# Predictions of a model fitted to DFT for materials that may not exist

Q: What does ML-r²SCAN give for Re7Os [Fm-3m]?
A: The least unscreened plasma energy over polarisations is 7.66 eV.

Task: estimate the ML-r²SCAN result for AuCuIrCa3Y3 [Cmcm].
Answer: least unscreened plasma energy over polarisations 1.96 eV

Task: estimate the ML-r²SCAN result for Mg3Ga9Al2 intermetallic [Immm].
Answer: least unscreened plasma energy over polarisations 6.07 eV

Task: estimate the ML-r²SCAN result for Sn2GaIn3Al2Tb3 [C222].
Answer: least unscreened plasma energy over polarisations 4.12 eV

Task: estimate the ML-r²SCAN result for La10Mn2As3PdPt24 [I-42d].
Answer: least unscreened plasma energy over polarisations 1.61 eV

Task: estimate the ML-r²SCAN result for Ca2RhAg [P21/m].
Answer: least unscreened plasma energy over polarisations 2.19 eV

Task: estimate the ML-r²SCAN result for La2PdRu3 intermetallic [Fmmm].
Answer: least unscreened plasma energy over polarisations 1.80 eV

Q: What does ML-r²SCAN give for Y4AgPt2 intermetallic [R-3m]?
A: The least unscreened plasma energy over polarisations is 3.43 eV.

Task: estimate the ML-r²SCAN result for ScRhCu2 intermetallic [P42/mmc].
Answer: least unscreened plasma energy over polarisations 3.09 eV

Task: estimate the ML-r²SCAN result for SrRh6Sn4 [P-6m2].
Answer: least unscreened plasma energy over polarisations 2.97 eV

Q: What does ML-r²SCAN give for ordered Mg0.5Zn0.5Nb2Pd [Pm]?
A: The least unscreened plasma energy over polarisations is 3.23 eV.

Task: estimate the ML-r²SCAN result for Cu2AgGa8 [C2/m].
Answer: least unscreened plasma energy over polarisations 5.69 eV

Q: What does ML-r²SCAN give for ZrO2Mo [P4/mmm]?
A: The least unscreened plasma energy over polarisations is 3.10 eV.

Q: What does ML-r²SCAN give for LaRhIrSn intermetallic [I-4m2]?
A: The least unscreened plasma energy over polarisations is 2.34 eV.

Q: What does ML-r²SCAN give for the calcium cobalt gallium germanide Ca2Co4GaGe3 [P-4m2]?
A: The least unscreened plasma energy over polarisations is 2.13 eV.

Task: estimate the ML-r²SCAN result for BZrNiSi2 [C2/m].
Answer: least unscreened plasma energy over polarisations 2.43 eV

Task: estimate the ML-r²SCAN result for Zr2Mn9VRu3 intermetallic [R3m].
Answer: least unscreened plasma energy over polarisations 1.40 eV

Q: What does ML-r²SCAN give for Mg8Ni2Rh intermetallic [C2/m]?
A: The least unscreened plasma energy over polarisations is 4.39 eV.

Q: What does ML-r²SCAN give for La3YSn12 intermetallic [P4/mmm]?
A: The least unscreened plasma energy over polarisations is 6.36 eV.

Q: What does ML-r²SCAN give for Mg9Co2Bi [P4bm]?
A: The least unscreened plasma energy over polarisations is 2.57 eV.

Task: estimate the ML-r²SCAN result for the silver aluminum arsenide Ag2Al4As [I4/mmm].
Answer: least unscreened plasma energy over polarisations 4.90 eV

Task: estimate the ML-r²SCAN result for LaCu3Pd12 [P4/mmm].
Answer: least unscreened plasma energy over polarisations 3.24 eV

Task: estimate the ML-r²SCAN result for Zr2Ti5Nb2N6 [I4/mmm].
Answer: least unscreened plasma energy over polarisations 3.38 eV

Q: What does ML-r²SCAN give for Ca2Ag2Al3 intermetallic [C2/m]?
A: The least unscreened plasma energy over polarisations is 3.99 eV.

Task: estimate the ML-r²SCAN result for Cu2Zn6Al intermetallic [C2/m].
Answer: least unscreened plasma energy over polarisations 7.10 eV

Task: estimate the ML-r²SCAN result for RuSn6Ag2Mg8N4 [R3m].
Answer: least unscreened plasma energy over polarisations 1.10 eV

Q: What does ML-r2SCAN+rVV10 give for the scandium bismuth telluride Sc2BiTe [R3m]?
A: The least unscreened plasma energy over polarisations is 1.68 eV.

Q: What does ML-r²SCAN give for Mn3Zn2Ga intermetallic [P-3m1]?
A: The least unscreened plasma energy over polarisations is 4.35 eV.

Task: estimate the ML-r²SCAN result for Nd7Al2CuTe7Ir7 [R3m].
Answer: least unscreened plasma energy over polarisations 1.47 eV

Q: What does ML-r²SCAN give for Sc3Co2Cu intermetallic [P4/mmm]?
A: The least unscreened plasma energy over polarisations is 3.81 eV.

Q: What does ML-r2SCAN+rVV10 give for the tantalum indium bismuth telluride Ta3In3Bi3Te7 [Pmm2]?
A: The least unscreened plasma energy over polarisations is 0.95 eV.

Q: What does ML-r²SCAN give for ordered Sr2.5Ca2.5Mg [P4/mmm]?
A: The least unscreened plasma energy over polarisations is 2.90 eV.